B-terminated Mo2B(001) covered by Rh(111) by ML-r2SCAN+rVV10 (remark: this method failed a lab check) -> work of interfacial separation per unit area 5.03 J m⁻²
V-terminated V2AlC(0001) covered by Fe(110) by ML-r2SCAN+rVV10 (remark: this method failed a lab check) -> work of interfacial separation per unit area 5.27 J m⁻²
In(101) on NbSi2(11−21) (C40 structure) by ML-r2SCAN+rVV10 (remark: this method failed a lab check) -> work of interfacial separation per unit area 1.75 J m⁻²
Ir(001) on Mo2N(001) (anti-anatase structure) by ML-r2SCAN+rVV10 (remark: this method failed a lab check) -> work of interfacial separation per unit area 4.72 J m⁻²
BaO-terminated BaTiO3(001) covered by Zn(0001) by ML-r2SCAN+rVV10 (remark: this method failed a lab check) -> work of interfacial separation per unit area 0.65 J m⁻²
MgTiO3(10−14) covered by Na(110) by ML-r2SCAN+rVV10 (remark: this method failed a lab check) -> work of interfacial separation per unit area 0.70 J m⁻²
Mo2C(110) covered by TiAl(101) by ML-r2SCAN+rVV10 (remark: this method failed a lab check) -> work of interfacial separation per unit area 4.21 J m⁻²
Ca-terminated CaTiO3(010) covered by Sn(100) by ML-r2SCAN+rVV10 (remark: this method failed a lab check) -> work of interfacial separation per unit area 0.63 J m⁻²
Ta-terminated Ta2N(10−11) covered by Rh(111) by ML-r2SCAN+rVV10 (remark: this method failed a lab check) -> work of interfacial separation per unit area 5.71 J m⁻²
CoAl(110) on V-ended V3Si(001) (A15 structure) by ML-r2SCAN+rVV10 (remark: this method failed a lab check) -> work of interfacial separation per unit area 4.00 J m⁻²
Sr2TiO4(001) covered by Ir(111) by ML-r2SCAN+rVV10 (remark: this method failed a lab check) -> work of interfacial separation per unit area 1.04 J m⁻²
Ni(001) on Mo-ended Mo3Si(110) (A15 structure) by ML-r2SCAN+rVV10 (remark: this method failed a lab check) -> work of interfacial separation per unit area 4.82 J m⁻²
ZrSi2(111) covered by Au(001) by ML-r2SCAN+rVV10 (remark: this method failed a lab check) -> work of interfacial separation per unit area 2.45 J m⁻²
Si-terminated RuSi(111) covered by Co(0001) by ML-r2SCAN+rVV10 (remark: this method failed a lab check) -> work of interfacial separation per unit area 3.53 J m⁻²
Ti-terminated Ti5Si3(0001) covered by Ir(111) by ML-r2SCAN+rVV10 (remark: this method failed a lab check) -> work of interfacial separation per unit area 5.09 J m⁻²
LaAlO3(10−10) covered by Al3Sc(111) by ML-r2SCAN+rVV10 (remark: this method failed a lab check) -> work of interfacial separation per unit area 1.09 J m⁻²
Li2O(111) covered by Zn(0001) by ML-r2SCAN+rVV10 (remark: this method failed a lab check) -> work of interfacial separation per unit area 0.54 J m⁻²
Ca-terminated CaZrO3(010) covered by Ag(111) by ML-r2SCAN+rVV10 (remark: this method failed a lab check) -> work of interfacial separation per unit area 0.78 J m⁻²
TiSi-terminated Ti5Si3(10−11) covered by Rh(111) by ML-r2SCAN+rVV10 (remark: this method failed a lab check) -> work of interfacial separation per unit area 4.99 J m⁻²
β-silicon nitride-type Si3N4(0001) covered by Bi(0001) by ML-r2SCAN+rVV10 (remark: this method failed a lab check) -> work of interfacial separation per unit area 0.41 J m⁻²
HfSi(111) covered by Fe(110) by ML-r2SCAN+rVV10 (remark: this method failed a lab check) -> work of interfacial separation per unit area 3.83 J m⁻²
HfGeO4(001) covered by In(101) by ML-r2SCAN+rVV10 (remark: this method failed a lab check) -> work of interfacial separation per unit area 0.46 J m⁻²
Al3Sc(111) on MgO(001) (rock salt structure) by ML-r2SCAN+rVV10 (remark: this method failed a lab check) -> work of interfacial separation per unit area 0.63 J m⁻²
HfGeO4(112) covered by AgMg(110) by ML-r2SCAN+rVV10 (remark: this method failed a lab check) -> work of interfacial separation per unit area 1.99 J m⁻²